Estimates, from a fitted model

For each compound: ML-estimated static relative permittivity; ML-estimated band gap energy [eV]; ML-estimated Debye characteristic temperature [K]; ML-estimated highest phonon frequency [cm⁻¹]; ML-estimated thermal conductivity [W/(m K)]
Ag$_4$As$_2$O$_7$ is 9, 2.40, 200, 843, 1.2
Ba$_2$Dy$_{0.03}$Tb$_{0.97}$NbCe$_{0.018}$O$_{6.04}$ [I4/m, tetragonal] is 40, 3.76, 410, 795, 2.4
Ba2YAsS6 is 14, 2.35, 260, 426, 0.9
DyZrTaO6 is 25, 4.44, 460, 849, 2.6
Ba$_2$ErNbPr$_{0.0144}$Eu$_{0.0036}$O$_{6.04}$ is 39, 3.83, 440, 804, 2.9
O$_7$SeTe$_2$ is 14, 3.55, 250, 905, 1.8
copper neodymium lanthanum oxide (Cu$_4$NdLa$_3$O$_{10}$) is 25, 1.59, 410, 623, 2.3
bismuth yttrium vanadium oxide (Bi$_{0.18}$Y$_{0.82}$VO$_4$) is 15, 3.14, 420, 897, 4.3